Cs₂VO₃F in I4mm, #107 / ML-r²SCAN + SOC / energy separation of the spin-split conduction bands 0.0 meV
Ge₁₈H₆Mg₃O₁₂ in R3̄, #148 / ML-r²SCAN + SOC / energy separation of the spin-split conduction bands 0.0 meV
LaBiS₃ in P2₁/m, #11 / ML-r²SCAN + SOC / energy separation of the spin-split conduction bands 0.0 meV
RbCuSe in P6̄m2, #187 / ML-r²SCAN + SOC / energy separation of the spin-split conduction bands 0.0 meV
Fr3In2Br9 in R-3c / ML-r²SCAN + SOC / energy separation of the spin-split conduction bands 0.0 meV
Sc₂PdPtSb₂ in Pm, #6 / ML-r²SCAN + SOC / energy separation of the spin-split conduction bands 6.8 meV
CaSn₂F₆ in C2/c, #15 / ML-r²SCAN + SOC / energy separation of the spin-split conduction bands 0.0 meV
CsK₃NiSn₂Sb₄ in Pm, #6 / ML-r²SCAN + SOC / energy separation of the spin-split conduction bands 6.7 meV
RbTl₃B₃AsRu₂O₁₂ in P1̄, #2 / ML-r²SCAN + SOC / energy separation of the spin-split conduction bands 0.0 meV
Li₄Sc₃InSe₈ in R3̄m, #166 / ML-r²SCAN + SOC / energy separation of the spin-split conduction bands 0.0 meV
Cs₂TeS₂ in Cmc2₁, #36 / ML-r²SCAN + SOC / energy separation of the spin-split conduction bands 23.6 meV
FrK₃RbBr₅ in P4/mbm, #127 / ML-r²SCAN + SOC / energy separation of the spin-split conduction bands 0.0 meV
Sr₂Ca₂SeS₃O₁₆ in P1̄, #2 / ML-r²SCAN + SOC / energy separation of the spin-split conduction bands 0.0 meV
Zr₂Ni₂GaBi in I4̄2d, #122 / ML-r²SCAN + SOC / energy separation of the spin-split conduction bands 11.1 meV
Sr₃YAlAgAsS₈ in P1̄, #2 / ML-r²SCAN + SOC / energy separation of the spin-split conduction bands 0.0 meV
Ti₂BeSi₂HgO₁₀ in Ccce, #68 / ML-r²SCAN + SOC / energy separation of the spin-split conduction bands 0.0 meV